Learned estimates of DFT results:

We ran ML-HSE06 on amorphous silicon aluminum titanium oxynitride (Al/(Si+Al+Ti) = 0.18, Ti/(Si+Al+Ti) = 0.13, N/(N+O) = 0.29) (remark: a learned potential made the glass) and found that its predicted gap with tail states is 3.22 eV.
When a-Si0.82Y0.12Al0.06O1.91 is calculated with ML-HSE06 (remark: a learned potential made the glass), the predicted gap with tail states is 6.03 eV.
We ran ML-r2SCAN on amorphous Si44V43Sc13 oxynitride with 12% N (remark: a learned potential made the glass) and found that its predicted gap with tail states is 2.33 eV.
We ran ML-HSE06 on a-Se0.89Ga0.11 (remark: a learned potential made the glass) and found that its predicted gap without tail states is 1.93 eV.
When amorphous tantalum strontium scandium oxynitride (Sr/(Ta+Sr+Sc) = 0.16, Sc/(Ta+Sr+Sc) = 0.05, N/(N+O) = 0.07) is calculated with ML-r2SCAN (remark: a learned potential made the glass), the predicted gap with tail states is 3.30 eV.
We ran ML-r²SCAN+D3 on amorphous Ga20Sb22Te58 (remark: a learned potential made the glass) and found that its predicted gap without tail states is 1.14 eV.
When amorphous Mg58Al26Si16 oxide is calculated with ML-HSE06 (remark: a learned potential made the glass), the predicted gap with tail states is 4.87 eV.
We ran ML-HSE06 on a-Te0.43Se0.24As0.19Si0.14 (remark: a learned potential made the glass) and found that its predicted gap without tail states is 1.74 eV.
We ran ML-HSE06 on amorphous As24Sb24Ge17S35 (remark: a learned potential made the glass) and found that its predicted gap without tail states is 1.73 eV.
We ran ML-HSE06 on amorphous As92Al8 oxynitride with 30% N (remark: a learned potential made the glass) and found that its predicted gap with tail states is 3.31 eV.
When amorphous Si70Al25Ti5 oxide is calculated with ML-r2SCAN (remark: a learned potential made the glass), the predicted gap with tail states is 3.46 eV.
When a-Sb0.51As0.21Te0.15Ga0.13 is calculated with ML-r²SCAN+D3 (remark: a learned potential made the glass), the predicted gap without tail states is 1.06 eV.
We ran ML-r2SCAN on amorphous silicon scandium oxynitride (Sc/(Si+Sc) = 0.31, N/(N+O) = 0.09) (remark: a learned potential made the glass) and found that its predicted gap with tail states is 3.66 eV.
We ran ML-r²SCAN+D3 on a-Se0.7As0.15Te0.1Ge0.05 (remark: a learned potential made the glass) and found that its predicted gap without tail states is 1.48 eV.
We ran ML-HSE06 on amorphous silicon scandium yttrium oxynitride (Sc/(Si+Sc+Y) = 0.15, Y/(Si+Sc+Y) = 0.14, N/(N+O) = 0.36) (remark: a learned potential made the glass) and found that its predicted gap with tail states is 4.37 eV.
When amorphous silicon tantalum aluminum oxynitride (Ta/(Si+Ta+Al) = 0.14, Al/(Si+Ta+Al) = 0.05, N/(N+O) = 0.4) is calculated with ML-r2SCAN (remark: a learned potential made the glass), the predicted gap with tail states is 2.41 eV.
We ran ML-HSE06 on amorphous tantalum germanium magnesium oxynitride (Ge/(Ta+Ge+Mg) = 0.31, Mg/(Ta+Ge+Mg) = 0.16, N/(N+O) = 0.4) (remark: a learned potential made the glass) and found that its predicted gap with tail states is 3.30 eV.
We ran ML-r2SCAN on amorphous silicon scandium oxynitride (Sc/(Si+Sc) = 0.17, N/(N+O) = 0.32) (remark: a learned potential made the glass) and found that its predicted gap with tail states is 3.21 eV.
When amorphous silicon yttrium oxynitride (Y/(Si+Y) = 0.21, N/(N+O) = 0.4) is calculated with ML-r2SCAN (remark: a learned potential made the glass), the predicted gap with tail states is 3.53 eV.
We ran ML-HSE06 on amorphous As57Al34Sc9 oxynitride with 36% N (remark: a learned potential made the glass) and found that its predicted gap with tail states is 3.56 eV.
When amorphous As96Mg4 oxynitride with 36% N is calculated with ML-r2SCAN (remark: a learned potential made the glass), the predicted gap with tail states is 2.37 eV.
When a-Y0.44Si0.43Ti0.13O1.78 is calculated with ML-HSE06 (remark: a learned potential made the glass), the predicted gap with tail states is 4.74 eV.
We ran ML-HSE06 on amorphous strontium silicon aluminum oxynitride (Si/(Sr+Si+Al) = 0.37, Al/(Sr+Si+Al) = 0.21, N/(N+O) = 0.23) (remark: a learned potential made the glass) and found that its predicted gap with tail states is 3.92 eV.
When amorphous silicon strontium aluminum oxynitride (Sr/(Si+Sr+Al) = 0.16, Al/(Si+Sr+Al) = 0.02, N/(N+O) = 0.28) is calculated with ML-r2SCAN (remark: a learned potential made the glass), the predicted gap with tail states is 3.51 eV.